Approximate values: calculated results with some random noise added.

Result for ZnGeP2(110) on AlSb(110), approximate r2SCAN+rVV10 with HSE06 band edges level, CBO (ZnGeP2 relative to AlSb): about 0.28 eV.
Using approximate r2SCAN+rVV10 with HSE06 band edges, we find that the CBO (ScAlN2 relative to GeSe) for ScAlN2(100) [wurtzite (11-20)] on GeSe(100) is about 1.02 eV.
What does approximate r2SCAN+rVV10 with HSE06 band edges give for the CBO (CdGeAs2 relative to BaTiO3) of CdGeAs2(110) on tetragonal BaTiO3(110)? -0.12 eV.
Approximate r2SCAN+rVV10 with HSE06 band edges CBO (BiOBr relative to MgF2) for BiOBr(001) on MgF2(110): -3.42 eV.
We consider Pm-3m TlCl(110) on F-43m ZnTe(110), for which the approximate r2SCAN+rVV10 with HSE06 band edges CBO (TlCl relative to ZnTe) is -1.18 eV.
Question: For R-3m Bi2Te3(0001) on I41/a SrWO4(001), what is the CBO (Bi2Te3 relative to SrWO4) in approximate r2SCAN+rVV10 with HSE06 band edges? Answer: -3.3 eV.
